In place of calculations or measurements, all entries below give a machine-learned model's estimate of what the named method would yield. Some random noise has been added.

Within the ML-HSE06 approximation, the binding energy (separated minus paired, all defects neutral) for a complex of the Ta_i defect and substitutional F on the P site at nearest-neighbour separation in InP (F-43m) takes the value 2.0 eV.
For a system consisting of the Pt interstitial paired with interstitial Ta at nearest-neighbour distance in bulk hexagonal BN, the ML-HSE06 neutral-pair binding energy (positive when the pair is more stable than its separate neutral parts) is about 2.12 eV.
The ML-HSE06 functional places the pair dissociation energy (energy needed to split the neutral pair into isolated neutral defects) for the O monovacancy immediately neighbouring the Ag-on-Y substitution in Y2O3 (Ia-3) at 7.0 eV.
System: the first-neighbour pair formed by a single Co adatom and an added W atom on top of the layer in monolayer WS2; functional: ML-HSE06; neutral-pair binding energy (positive when the pair is more stable than its separate neutral parts): 2.5 eV.
With the ML-HSE06 functional, the pair stabilization energy (energy saved by combining two neutral defects into a neutral complex) for the nearest-neighbour pair of the Sb_O substitutional defect and Ag at a site normally held by Be in BeO (P63mc) works out to 2.0 eV.
For the first-neighbour pair formed by the Ag interstitial and an extra N atom between lattice sites in LaAlO3, we find the ML-HSE06 pair binding energy (energy of the isolated neutral defects minus that of the neutral pair) to be 3.6 eV.
With the ML-HSE06 functional, the pair stabilization energy (energy saved by combining two neutral defects into a neutral complex) for the nearest-neighbour configuration of an interstitial Mn atom and the C_O substitutional defect in fluorite CeO2 works out to 3.12 eV.
The entry for Pt on the Al sublattice in the first coordination shell of one vanadium atom in place of a host Al atom in Al2O3 (R-3c) records the ML-HSE06 complex binding energy (sum of the two neutral formation energies minus that of the neutral pair) as 0.6 eV.
Based on ML-HSE06, the defect binding energy (pair and separate parts all uncharged, positive means bound) for one Cl atom in an interstitial position directly beside an interstitial Zn atom in α-Al2O3 is estimated at about 6.1 eV.
We consider an interstitial Ti atom directly beside the C interstitial in rutile TiO2, for which the ML-HSE06 complex binding energy (sum of the two neutral formation energies minus that of the neutral pair) is about 0.4 eV.
For the association energy (energy released on pairing, with all species neutral) for a single Se atom replacing Sb and one B atom in an interstitial position in adjacent positions in the GaSb lattice, the ML-HSE06 value is 1.2 eV.
System: a pair of adjacent defects in CaF2 comprising the P_Ca substitutional defect and a single Bi atom replacing F; functional: ML-HSE06; neutral-state binding energy: 6.34 eV.
